Estimates, from a fitted model

For each compound: ML-estimated Debye temperature [K]; ML-estimated polycrystalline bulk modulus [GPa]; ML-estimated average atomic volume [Å³]; ML-estimated enthalpy of formation [eV/at.]
Ca2P3 is 431, 57, 22.5, -1.0
LaIr4P12 is 439, 181, 15.89, -0.78
MnHg3Te4 is 136, 38.5, 32.2, -0.26
Ir0.9Sb0.84Se0.9Te0.1 is 300, 144, 19.89, -0.53
VMnTe2 (No. 64) is 192, 41.1, 23.3, -0.55
Al4O3 is 707, 138, 11.31, -2.4
Zr0.66Cr2.34 is 432, 161, 14.27, -0.01
CdGa is 175, 55, 20.0, -0.01
Lu0.62Sc0.38MnSi is 373, 110, 16.93, -0.64
Mg2InMoN6 (No. 225) is 429, 92, 13.42, -0.37
Rb2H6Rh is 191, 13.2, 16.89, -0.28
Na6TiP4 is 340, 30.9, 22.5, -0.68
H2Se is 166, 7.9, 17.22, -0.06
Cs0.99Y0.01LiSe is 186, 20.6, 29.5, -1.4
YbRhAg4 (No. 216) is 222, 108, 18.26, -0.19
NaC6 is 584, 104, 10.43, 0.03